1. AlY4Si3 (Pmm2): ML-PBEsol shear modulus 60 GPa
2. Ba2Ta2Sc5 (Cmce): ML-r2SCAN shear modulus 16 GPa
3. CuYOSe (P4/nmm), N substituting for O, at the allowed chemical potentials that minimize its formation energy: ML-r2SCAN with HSE06 band edges (remark: further charges may be stable) midgap formation energy 1.7 eV
4. CaSnO3 (Pnma), Sb on Sn's site: ML-r2SCAN with HSE06 band edges (remark: further charges may be stable) (+/0) CTL above the VBM 4.1 eV